ML estimates for known or invented materials

[ML-r²SCAN+rVV10] Pnma Na2S5(110) on Pm-3m BaSnO3(110), fit 2 (remark: this method failed a lab check): work per unit area to separate the interface into two free surfaces = 0.70 J/m2